1. tetragonal Sr₂ScPd₂ in P4/mbm: ML-r²SCAN wavelength at the reflectance minimum 449 nm